Output of a DFT surrogate for materials that may not exist (not first-principles results):

ML-r2SCAN+rVV10 shifted to the HSE06 gap predicts that C9H13ClN2O6 in P2_1, #4 has an estimated absorption onset relative to the band gap of 0.04 eV. ML-r2SCAN+U shifted to the HSE06 gap predicts that ScMnFeO4 in Cc, #9 has an estimated absorption onset relative to the band gap of 0.10 eV. ML-r2SCAN shifted to the HSE06 gap gives KYSi3O8 in P-1, #2 an estimated absorption onset relative to the band gap of 0.66 eV. ML-r2SCAN shifted to the HSE06 gap gives YHfTaO6 in P2_1/c, #14 an estimated absorption onset relative to the band gap of 0.16 eV.